Estimates from a network trained on simulations for known or invented materials:

Formula; Symmetry; Method; Bulk over shear modulus
Ba10La6IrO23; Ima2; ML-DFT (r2SCAN); 2.39
tetragonal ZrZnPd3Pt2; P4/mmm; ML-DFT (r2SCAN); 2.69
trigonal BaSnGe6Rh; P-3m1; ML-DFT (r2SCAN); 1.94
Ge4SbAs7S4; C2/c; ML-r2SCAN+rVV10; 1.58
monoclinic Y4Co2Ru3; P2/m; ML-DFT (r2SCAN); 2.69
tetragonal V3Cu9As2Se15; I-4m2; ML-DFT (r2SCAN); 2.66
monoclinic BaSr4Pd; C2/c; ML-DFT (r2SCAN); 1.73
triclinic BaTl2FeSeS3; P1; ML-DFT (r2SCAN); 2.43
monoclinic Sc4Mn3Be5Ga9Rh; C2; ML-DFT (r2SCAN); 1.35
tetragonal InRhN; P42/mmc; ML-DFT (r2SCAN); 2.87
orthorhombic CaLa2PdNi2Sn3; I212121; ML-DFT (r2SCAN); 2.26
tetragonal La3K4P4O2; I4/mmm; ML-DFT (r2SCAN); 1.83
monoclinic Ca17Mg5Al2Ag4; C2/m; ML-DFT (r2SCAN); 2.04
monoclinic SrIn2HfN4; P2/m; ML-DFT (r2SCAN); 1.74
monoclinic Sc8Sn3Te4Se; C2/m; ML-r2SCAN+rVV10; 1.66
triclinic PbBiVS5; P-1; ML-DFT (r2SCAN); 1.78
monoclinic RbGaSe3; C2/m; ML-r2SCAN+rVV10; 2.24
monoclinic SrP2N4; Cc; ML-DFT (r2SCAN); 1.69
AuAlO2; R-3m; ML-DFT (r2SCAN); 2.45
tetragonal Hf2AuLa; P4/mmm; ML-DFT (r2SCAN); 2.12
hexagonal Y3Cu2AuZn3; P-62m; ML-DFT (r2SCAN); 3.11
SrLaPd4Si4; P4/mmm; ML-DFT (r2SCAN); 2.16
Ta3NbC4; R-3m; ML-DFT (r2SCAN); 1.45
Mg3Ca3Ru4O14; P1; ML-DFT (r2SCAN); 2.20
rhombohedral TaPt6Ag; R-3m; ML-DFT (r2SCAN); 3.14
hexagonal Cs2ZnSi; P63/mmc; ML-r2SCAN+rVV10; 1.92
tetragonal Ag2MgGeSe4; I-4; ML-r2SCAN+rVV10; 4.32
orthorhombic LaMg3Ru; Pmmn; ML-DFT (r2SCAN); 2.39
orthorhombic FeVW6Se16; Pmm2; ML-r2SCAN+rVV10; 1.52
Y3Ta2N6; I4/mmm; ML-DFT (r2SCAN); 2.08
tetragonal MgFeRh4In2; P4/mmm; ML-DFT (r2SCAN); 2.05
Ru4ZnSi3; P-4m2; ML-DFT (r2SCAN); 2.20